ML estimates for real and hypothetical materials.

Calculations on Bi1 Te8 Tl4 Y3 (space group R-3m, rhombohedral) with ML-r2SCAN+rVV10 yield a hole DOS effective mass of 0.20 m0. Calculations on Na2Cu2US4 (space group C2/m) with ML-r²SCAN yield a hole DOS effective mass of 4 m0.